Compound & Symmetry & Case & Theory & Remark & Result \\
\hline
monoclinic Ta$_{4}$S$_{4}$ & C2/c, monoclinic & - & ML-HSE06+D3 & - & estimated bandgap 0.0 eV \\
tetragonal In$_{2}$CuNaSe$_{4}$ & I$\bar{4}$2m, tetragonal & 300 K & ML-r²SCAN+rVV10 & - & isotopically pure lattice thermal conductivity 2.4 W/m·K \\
a-Si$_{0.89}$Li$_{0.11}$O$_{1.035}$N$_{0.533}$ & - & - & ML-r²SCAN with HSE06's shift & a learned potential made the glass; this method failed a lab check & estimated optical band gap E$_{g}$ from the Tauc plot 5.5 eV \\
α-Ge$_{3}$N$_{4}$ & - & B$_{Ge}$ & an ML model of the study of a defect (r²SCAN, against HSE06's band edges, with one trapped carrier's self-interaction removed) & further charges may be stable & defect formation energy E$_{f}$ (E$_{F}$ at midgap, most favorable chemical potentials) 1.6 eV \\
monoclinic Al$_{4}$ZnTe$_{7}$ & P2$_{1}$, monoclinic & (20$\bar{1}$) face & ML-r2SCAN & - & ionization potential 5.5 eV \\
HfW$_{2}$/CdZnTe$_{2}$(001) & - & - & ML-r2SCAN & - & interface energy 0.9 J/m^2 \\
Ru2RhPt & Pmma & (100) surface & ML-RPBE & - & RPBE ΔE$_{ads}$(*H) -0.5 eV \\
monoclinic Y$_{4}$Te$_{3}$S$_{4}$ & C2/m, monoclinic & tellurium–yttrium anti-site defect pair, charge: 0 & ML-r²SCAN+rVV10 & - & energy cost of swapping two nearby atoms 4.9 eV \\